Approximate values: calculated results with some random noise added.

With exchange and correlation described by approximate HSE06, the segregation energy (from the interior of Si) for the Si$_{0.5}$Ge$_{0.5}$/Si(111) heterostructure with an interfacial Ge or Si atom replaced by Bi (impurity sheet density 1.95×10¹⁴ cm⁻²) (remark: the alloy is an ordered stand-in) is 0.0 eV.
Note on the In$_{0.25}$Ga$_{0.75}$N/GaN(0001) heterojunction with an interfacial Se_N defect (impurity sheet density 0.95×10¹⁴ cm⁻²): segregation energy (from the interior of In0.25Ga0.75N) with approximate r²SCAN is about -0.17 eV.
Approximate r²SCAN | Si in Ti at 400 K | free energy of segregation to grain boundaries | about -0.27 eV
Estimated hole barrier from the first layer into the second for a Ga$_{0.5625}$In$_{0.4375}$As/InP heterostructure, coherently strained to (110)-oriented InP (approximate HSE06 + spin-orbit coupling): about 0.6 eV.
Modelling the Al$_{0.25}$Ga$_{0.75}$As/GaAs(001) heterojunction with an interfacial P_As defect (impurity sheet density 1.56×10¹⁴ cm⁻²) with approximate HSE06, one finds that the energy relative to the main interface site (in place of As, in the second atomic layer of GaAs) is 0.0 eV.
The value we adopt for the approximate r2SCAN+rVV10 with HSE06 band edges electron barrier of monolayer PtS2 on PdTe2 (remark: this method failed a lab check: a barrier's change between two contacts, against spectra) is about 0.77 eV.
Method: approximate r²SCAN; property: binding energy (positive if they attract) (N_O(-1) + Zr_Al(+1) → N_O–Zr_Al(0)); structure: a Zr atom occupying an Al lattice site next to a N atom occupying an O lattice site in corundum (aluminum oxide); value: about 1.1 eV.
Density functional theory with approximate r2SCAN+rVV10 with HSE06 band edges puts the electron barrier from the lower sheet into the upper for PtSeS on HfSSe at about 0.21 eV.
Modelling F hopping between interstitial positions in gallium(III) oxide (Ga$_2$O$_3$) (C2/m, No. 12, β-phase, +1 charge state) (remark: The lowest form's or the saddle's largest moves, in the smaller cell and then in HSE06, add up to over 0.8 Å, so HSE06's value is less sure; At the highest saddle the closed shell isn't the lowest electronic state) with approximate HSE06, one finds that the migration barrier (along [0 1 0]) is about 1.6 eV.
Estimated unrelaxed work of separation for Tl$_3$Rh/a-SiO$_2$ (remark: a learned potential made the glass) (approximate r²SCAN): 0.2 J/m².
